compound, method, remark, work of separation W_sep [J m⁻²]
P63/mmc Mo2GaC(0001)/Fm-3m LiCl(100), ML-r²SCAN+rVV10, this method failed a lab check, 0.66
I-42d CuPN2(110)/Pca21 HfO2(110), ML-r²SCAN+rVV10, this method failed a lab check, 2.22